Neural-network predictions for possibly hypothetical materials:

Calculations on triclinic UO10H2Mo2 (P-1) with ML-r2SCAN yield an estimated energy gap of 2.7 eV. With ML-r2SCAN, we obtain for a neutral Fe-site vacancy (VFe) in trigonal AlMnFe2 (P-3m1) (Fe-rich regime) a ΔEf of 1.1 eV. Calculations on NaTa0.25Nb0.75O3/Ca0.5Pb0.5SnO3 on AgNbO3(001) with an ML model of a dielectric-dependent hybrid + spin-orbit coupling (remark: this method failed a lab check) yield a VBO (NaTa0.25Nb0.75O3 − Ca0.5Pb0.5SnO3) of -0.9 eV. Calculations on triclinic Ta2S4O17 (P-1) with ML-r2SCAN yield an ε∞ of 2.9. With ML-r2SCAN, we obtain for Hf2Cu on α-Ga2O3(0001) an interfacial energy γ of -4.4 J m⁻². With ML-r2SCAN, we obtain for monoclinic Ta3LiTe4O16 (P21/m) a me* of 1.8 m_e. With ML-r2SCAN, we obtain for a dilute Y impurity in face-centered cubic Au a dissolution energy from the elemental solute of -2.7 eV. With ML-r2SCAN+rVV10 with HSE06 band edges, we obtain for rhombohedral RbErO2(0001)/cubic CaS(100) (remark: 4f levels left out) a VBO (RbErO2 − CaS) of 2.6 eV. With ML-r2SCAN+rVV10, we obtain for P3221 SiO2(01-11) on Cmcm Ta3N5(110) (remark: this method failed a lab check) a work of separation (WoS) of 2.0 J m⁻². Calculations on largely disordered TaMg on amorphous ZrO2 with 2 O/nm² between them with ML-r2SCAN (remark: a learned potential made the glass; this method failed a lab check) yield a metal gate effective work function of 3.5 eV. With ML-r2SCAN, we obtain for the (100) surface plane of tetragonal ordered Na0.5Li0.5GaTe2 (I-4) an ionization potential of 5.6 eV. With ML-r2SCAN, we obtain for orthorhombic VSn3Sr4O12 (Fmmm) (temperature: 300) an average LTC at 300 K excluding isotope scattering, from r2SCAN Boltzmann transport calculations of 4 W/m·K.